NaCaBiCl6 (P-31c) by ML-DFT-r2SCAN → r2SCAN gap without the coupling 4.5 eV
RbSn2(AsO4)3 (R-3c) by ML-DFT-r2SCAN → r2SCAN gap without the coupling 3.1 eV
C16H10FNSrTe (P-1) by ML-DFT-r2SCAN → r2SCAN gap without the coupling 1.5 eV
BaAl2TiO6 (C2/c) by ML-DFT-r2SCAN → r2SCAN gap without the coupling 4.6 eV
BaAg2CoO4 (I222) by ML-DFT-r2SCAN → r2SCAN gap without the coupling 0.4 eV
Ge4H10CaCl2O10 (C2/c) by ML-DFT-r2SCAN → r2SCAN gap without the coupling 4.8 eV
RbCO2N5 (Cm) by ML-DFT-r2SCAN → r2SCAN gap without the coupling 3.1 eV
C24H20Br6Te2 (P-1) by ML-DFT-r2SCAN → r2SCAN gap without the coupling 1.6 eV
BaAgInTe3 (P21/m) by ML-DFT-r2SCAN → r2SCAN gap without the coupling 0.6 eV
Cs3GeF7 (P4/mbm) by ML-DFT-r2SCAN → r2SCAN gap without the coupling 5.5 eV
LiGaHfCl6 (P-31c) by ML-DFT-r2SCAN → r2SCAN gap without the coupling 2.9 eV
Pb5(PO4)3I (P63/m) by ML-DFT-r2SCAN → r2SCAN gap without the coupling 3.1 eV
CaHf2MgMo2N8 (P4_2nm) by ML-DFT-r2SCAN → r2SCAN gap without the coupling 1.3 eV
Y2Ge3O9 (P6_3/m) by ML-DFT-r2SCAN → r2SCAN gap without the coupling 4.4 eV
Li2HgIBr3 (I4mm) by ML-DFT-r2SCAN → r2SCAN gap without the coupling 1.9 eV
C14H14N4 (P-1) by ML-DFT-r2SCAN → r2SCAN gap without the coupling 2.9 eV
ordered KBr0.5Cl0.5 (R-3m) by ML-DFT-r2SCAN → r2SCAN gap without the coupling 5.3 eV
Cs12IrRu2Se5O10 (C2) by ML-DFT-r2SCAN → r2SCAN gap without the coupling 0.5 eV
K2Cs2PbCl6 (C2/m) by ML-DFT-r2SCAN → r2SCAN gap without the coupling 4.5 eV
C26H20MnN10O4S2 (P-1) by ML-DFT-r2SCAN → r2SCAN gap without the coupling 1.4 eV
Na2PbSi3O9 (Amm2) by ML-DFT-r2SCAN → r2SCAN gap without the coupling 2.8 eV
PbSn3O8 (Cmmm) by ML-DFT-r2SCAN → r2SCAN gap without the coupling 1.0 eV
TiZnNi5Pt2O12 (C2/m) by ML-DFT-r2SCAN → r2SCAN gap without the coupling 1.2 eV
K2LiTlBr6 (Fm-3m) by ML-DFT-r2SCAN → r2SCAN gap without the coupling 1.1 eV